Surrogate-model predictions

Compound	Theory	Remark	W_sep [J/m2]
cubic GeTe(110) grown on tetragonal BaTiO3(210)	estimated r2SCAN+rVV10	-	0.79
RuAl(100) grown on monoclinic ZrO2(110)	estimated r2SCAN+rVV10	this method failed a lab check: work of separation	2.03
MnTe(10-10) grown on AgCuS(001)	estimated r2SCAN+rVV10	-	1.09
Pm-3m YbHg(110) on Pm-3m CsAu(110)	estimated r2SCAN+rVV10	this method failed a lab check: work of separation	1.08
Sb(0001)/Mo-ended Mo3Si(110) interface	estimated r2SCAN+rVV10	this method has passed no lab check, and failed one on pairs that react	3.15
NaI(110) grown on PdS(110)	estimated r2SCAN+rVV10	-	0.42
Ibam Ba2ZnAs2(010) on I4/mmm Sr4As2O(001)	estimated r2SCAN+rVV10	-	1.08
OsSi(100) grown on SnO2(100)	estimated r2SCAN+rVV10	-	2.21
PrCd(111) grown on Fe(100)	estimated r2SCAN+rVV10	-	2.86
VIr3(111) grown on ScGe(001)	estimated r2SCAN+rVV10	-	3.44
ZrTe5(010) grown on Ir(110)	estimated r2SCAN+rVV10	-	1.98
Pd(111)/CaWO4(112) interface	estimated r2SCAN+rVV10	this method failed a lab check: a work of adhesion's change between two substrates	0.8
RuAl(110)/ZnF2(110) interface	estimated r2SCAN+rVV10	this method failed a lab check: a work of adhesion's change between two substrates	0.86
TiAlN2(001) [rock salt (100)] grown on LiRhO2(10-14)	estimated r2SCAN+rVV10	this method failed a lab check: work of separation	4.42
Au(110) grown on Mg(10-10)	estimated r2SCAN+rVV10	-	2.76
P63/mcm Ta5N6(0001) on R-3c LaAlO3(0001)	estimated r2SCAN+rVV10	this method failed a lab check: work of separation	2.65
NiSb(10-11) grown on LaOS(111)	estimated r2SCAN+rVV10	this method failed a lab check: work of separation	1.23
Sn(100) grown on CsCl(110)	estimated r2SCAN+rVV10	this method failed a lab check: work of separation	0.26
Au(001) on NaF(110) (rock salt structure)	estimated r2SCAN+rVV10	this method failed a lab check: a work of adhesion's change between two substrates	0.5
TmIn3(111) grown on Ta3AlC2(0001)	estimated r2SCAN+rVV10	-	3.53
YPd3(100) grown on CaS(100)	estimated r2SCAN+rVV10	this method failed a lab check: work of separation	1.59
I4/mcm Nb5Ge3(110) on I-42m Zr3GeO8(001)	estimated r2SCAN+rVV10	this method failed a lab check: work of separation	2.44
SrGd2O4(100) grown on RbLuSe2(0001)	estimated r2SCAN+rVV10	-	0.93
P-3m1 TiSe2(0001) on I41md NbP(001)	estimated r2SCAN+rVV10	-	2.3
VTc(100) grown on FePt(101)	estimated r2SCAN+rVV10	-	4.72
Fm-3m YH2(110) on Pm-3m PrHg(110)	estimated r2SCAN+rVV10	-	1.81
NiAl(110) grown on cubic C(110)	estimated r2SCAN+rVV10	this method failed a lab check: work of separation	3.88
F-43m CuCl(110) on Fm-3m Rb2O(110)	estimated r2SCAN+rVV10	-	0.98
Ir3Ge7(100) grown on Y2BiO2(001)	estimated r2SCAN+rVV10	-	2.83
Cmc21 Bi2SiO5(100) on P41212 MgAs4(101)	estimated r2SCAN+rVV10	-	1.12
Ho(10-11) grown on ScTe(10-10)	estimated r2SCAN+rVV10	-	1.35
Ti6Ge5(010) grown on TiAl3(112)	estimated r2SCAN+rVV10	-	2.77